Estimated by a model fitted to DFT

{"formula": "cubic LuPd(110)/orthorhombic Ca3GeO(121)", "xc": "ML-r²SCAN+rVV10", "remark": "this method failed a lab check: work of separation", "ideal work of separation [J m⁻²]": 1.24}
{"formula": "hexagonal close-packed Lu(10-10)/trigonal CaMg2As2(0001)", "xc": "ML-r²SCAN+rVV10", "remark": "this method failed a lab check: work of separation", "ideal work of separation [J m⁻²]": 1.66}
{"formula": "tetragonal CuAu(110)/hexagonal Zr5Al3C(10-10)", "xc": "ML-r²SCAN+rVV10", "ideal work of separation [J m⁻²]": 3.34}
{"formula": "Pm-3n V3Si(100) on Pm-3m NdCd(100)", "xc": "ML-r²SCAN+rVV10", "ideal work of separation [J m⁻²]": 3.02}
{"formula": "tetragonal V8N(100)/cubic BaSnO3(110)", "xc": "ML-r²SCAN+rVV10", "remark": "this method failed a lab check: work of separation", "ideal work of separation [J m⁻²]": 4.13}
{"formula": "face-centered cubic Ag(100)/hexagonal PtSn(10-10)", "xc": "ML-r²SCAN+rVV10", "ideal work of separation [J m⁻²]": 1.63}
{"formula": "P-6m2 WC(10-10) on Fm-3m Co2MnAl(110)", "xc": "ML-r²SCAN+rVV10", "ideal work of separation [J m⁻²]": 4.58}
{"formula": "ζ-Fe2N-type W2C(010)/orthorhombic CuSe2(001)", "xc": "ML-r²SCAN+rVV10", "ideal work of separation [J m⁻²]": 3.13}
{"formula": "bcc Cr(110)/trigonal Ta2C(01-11)", "xc": "ML-r²SCAN+rVV10", "ideal work of separation [J m⁻²]": 4.02}
{"formula": "cubic Nb3Al2C(100)/tetragonal Hf3Te2(001)", "xc": "ML-r²SCAN+rVV10", "ideal work of separation [J m⁻²]": 1.27}
{"formula": "face-centered cubic Pt(100)/orthorhombic AlInN2(010) [wurtzite (10-10)]", "xc": "ML-r²SCAN+rVV10", "remark": "this method failed a lab check: work of separation", "ideal work of separation [J m⁻²]": 3.18}
{"formula": "hexagonal Pt2Ge(10-11)/orthorhombic Ba2ZnAs2(010)", "xc": "ML-r²SCAN+rVV10", "remark": "this method failed a lab check: work of separation", "ideal work of separation [J m⁻²]": 1.75}